Estimates, from a fitted model

For each compound: ML-estimated bandgap [eV]; ML-estimated highest phonon frequency [cm⁻¹]; ML-estimated melting point [kelvin]; ML-estimated formation enthalpy [eV atom⁻¹]; ML-estimated Young's modulus [GPa]
La2SnS5: 1.50, 340, 1710, -1.76, 88
Al0.97Ga0.03P: 2.50, 450, 2234, -0.80, 122
Pb2CaO2F2 (space group C2/m, monoclinic): 3.68, 540, 1113, -2.35, 53
Cu4Ag2As2Rh2Se11: 0.63, 260, 912, -0.26, 61
Ba0.72Ag0.28Fe1.79Te3: 0.22, 250, 1227, -0.62, 39.0
PtCs2O3: 1.67, 670, 1127, -1.22, 40.4
Mo2CaTeO9 (space group P21, monoclinic): 3.29, 970, 1100, -2.09, 68
CdSrSiSe4: 2.91, 430, 1259, -1.14, 48.1